Estimated by a model fitted to DFT

With surrogate r2SCAN+rVV10, we obtain for a film of Cd(10$\bar{1}$1) on AgInSe$_{2}$(101) (remark: this method failed a lab check: work of separation) an ideal work of separation of 0.87 J/m2.
Calculations on a film of cubic GaN(100) on CoF$_{2}$(100) with surrogate r2SCAN+rVV10 yield an ideal work of separation of 2.06 J/m2.
Calculations on a film of LaPd$_{3}$(111) on Cu$_{2}$MgSiS$_{4}$(110) with surrogate r2SCAN+rVV10 (remark: this method failed a lab check: work of separation) yield an ideal work of separation of 1.26 J/m2.
With surrogate r2SCAN+rVV10, we obtain for P63/mmc La(0001) on Fm-3m NaI(100) (remark: this method failed a lab check: work of separation) an ideal work of separation of 0.45 J/m2.